1. MnTeS3 (Pnma), at 300 K: ML-r²SCAN kL (no isotope scattering) 2.27 W/mK
2. C₂₀H₁₅NO₃ (P1̄), 300 K: ML-r²SCAN kL (no isotope scattering) 1.57 W/mK
3. MnSnF₄ (C2), 300 K: ML-r²SCAN kL (no isotope scattering) 1.07 W/mK
4. SrMo₂(P₂O₇)₂ (C2/c), 300 K: ML-r2SCAN+U kL (no isotope scattering) 1.42 W/mK